Cu2TmKB2S6 (space group P1, No. 1)
functional: ML-DFT-HSE06
remark: without LO-TO splitting
top optical phonon: 884 cm⁻¹

SrGa3Al9O19 (space group P63/mmc)
functional: ML-r²SCAN+U
bulk modulus: 206 GPa

Ga2Co3Ge2 (space group Cmmm, No. 65), (010) slab
functional: ML-DFT-r2SCAN
work function: 4.7 eV

Lu2Ca5O8 (space group Immm, No. 71), (001) slab, from the bulk band edges
functional: ML-r²SCAN+U
ionization potential: 4.5 eV

Ag(100)–single-layer antimonene interface
functional: ML-r²SCAN+rVV10
unrelaxed work of separation: 0.9 J/m²

ZnSiAc2O6 (space group P4/mmm, No. 123)
functional: ML-r²SCAN+U
mean electron mass: 0.4 electron masses

CuLiCO3 (space group P2_1/c, No. 14), H interstitial (H_i)
functional: ML-DFT-HSE06
remark: further charges may be stable
transition level above valence band (0/-1): 1.4 eV

Fm-3m KCl(100) on F-43m BN(110)
functional: ML-r²SCAN+rVV10 with HSE06 band edges
valence offset (film less substrate): 0.3 eV

wurtz-stannite CdAg2GeS4, Pm substituting for Cd (Pm_Cd), at the chemical potential limit most favorable to the defect
functional: ML-r²SCAN with HSE06 band edges
remark: further charges may be stable
formation energy with Fermi level in mid gap: 0.9 eV

elpasolite CeKCs2F6
functional: ML-r²SCAN+U
bulk modulus: 33 GPa

melt-quenched amorphous S-Ge-Ga-Si (22 at.% Ge, 19 at.% Ga and 5 at.% Si, balance S)
functional: ML-r²SCAN+D3
remark: a learned potential made the glass
predicted gap without tail states: 2.0 eV

ZnCuY2 (space group Amm2, No. 38), (001) slab
functional: ML-RPBE
adsorption energy of N by RPBE: -1.7 eV